ML-r²SCAN+rVV10 with HSE06 band edges gives the Fm-3m silver bromide (100)/Fm-3m barium fluoride (110) interface a valence band offset Ev(film) − Ev(substrate) of 3.77 eV. ML-r²SCAN+rVV10 with HSE06 band edges gives the I4/mmm Ca4As2O (001)/Cmcm BaPdS2 (110) interface, fit 2 a valence band offset Ev(film) − Ev(substrate) of 0.69 eV.